Rough figures, taken from calculations and perturbed at random

compound	symmetry	system	method	remark	result
AlN	P63mc	Be migration by the interstitial mechanism, wurtzite, charge +2	approximate r2SCAN	The lowest form's or the saddle's largest moves, in the smaller cell and then in HSE06, add up to over 0.8 Å, so HSE06's value is less sure	migration barrier within the (0 0 1) plane 1.05 eV
alpha-aluminum oxide	-	nearest-neighbor Zr_Al–Hᵢ pair	approximate HSE06	-	(0/+2) level's depth below the conduction band minimum 3.21 eV
HfZrO4	Pc	N on O's site next to Sr on Hf's site, an ordered alloy	approximate HSE06	the host may rearrange around N_O–Sr_Hf(+3)	E_bind (positive = bound) for N_O[+3] + Sr_Hf[0] → (N_O-Sr_Hf)[+3] 1.59 eV
quartz (silicon dioxide)	P3₂21	nearest-neighbor Mg_Si–Hᵢ pair	approximate HSE06	Mg_Si–H_i(-3) is lower with its parts further apart; the host may rearrange around Mg_Si–H_i(-3); Mg_Si–H_i(-3) may not be converged	(-3/-1) level relative to the valence band maximum 7.72 eV
hexagonal lanthana	P3̄m1	nearest-neighbor F_O–Sr_La pair	approximate HSE06	-	E_bind (positive = bound) for F_O[+1] + Sr_La[0] → (F_O-Sr_La)[+1] 0.26 eV
InP	F-43m	N migration by the interstitial mechanism, zinc-blende, charge 0, unpaired electrons: 1	approximate r2SCAN	In r2SCAN, at the highest saddle, a mostly filled level lies 0.20 eV above the host's conduction edge, so with that method's gap the defect may not hold this charge there	3D migration energy barrier E_m 1.29 eV
monoclinic hafnia	P2₁/c	nearest-neighbor Ba_Hf–Hᵢ pair	approximate HSE06	-	E_bind (positive = bound) for Ba_Hf[-2] + Hᵢ[-1] → (Ba_Hf-Hᵢ)[-3] 0.4 eV
β-gallium(III) oxide	-	nearest-neighbor C_O–C_O pair	approximate HSE06	-	(+1/+2) level relative to the valence band maximum 3.38 eV
4H-silicon carbide	P6₃mc	nearest-neighbor Va_Si–Fᵢ pair	approximate HSE06	v_Si–F_i can rearrange into a lower defect; v_Si can rearrange into a lower defect	E_bind (positive = bound) for Va_Si[-2] + Fᵢ[-1] → (Va_Si-Fᵢ)[-3] 1.54 eV
tetragonal hafnium orthosilicate	I4₁/amd	nearest-neighbor F_O–Va_O pair	approximate HSE06	-	(-2/-1) level relative to the valence band maximum 5.86 eV
baddeleyite (zirconium dioxide)	-	nearest-neighbor F_O–La_Zr pair	approximate HSE06	-	(0/+1) level relative to the valence band maximum 0.76 eV
wurtzite GaN	P63mc	Mn on Ga's site next to interstitial F	approximate HSE06	Mn_Ga–F_i can rearrange into a lower defect; F_i can rearrange into a lower defect	E_bind (positive = bound) for Mn_Ga[0] + Fᵢ[-1] → (Mn_Ga-Fᵢ)[-1] 1.08 eV
tetragonal zirconium orthosilicate	I4₁/amd	nearest-neighbor Va_O–Va_O pair	approximate HSE06	-	(+1/+4) level relative to the valence band maximum 3.23 eV
cubic diamond (carbon)	-	nearest-neighbor Al_C–Si_C pair	approximate HSE06	-	(-3/-1) level relative to the valence band maximum 5.88 eV
diamond-cubic Ge	Fd-3m	Bi on Ge's site next to Bi on Ge's site	approximate HSE06	-	E_bind (positive = bound) for Fermi level at the conduction band minimum 0.35 eV
ZnS	F-43m	Sb migration by the interstitial mechanism, zinc-blende, charge +1	approximate r2SCAN	-	3D migration energy barrier E_m 1.06 eV
cubic yttria	-	nearest-neighbor Al_Y–Hf_Y pair	approximate HSE06	-	(+1/+2) level's depth below the conduction band minimum 4.71 eV
B1 magnesia	-	nearest-neighbor Sc_Mg–Va_O pair	approximate HSE06	-	E_bind (positive = bound) for Fermi level at the valence band maximum -1.31 eV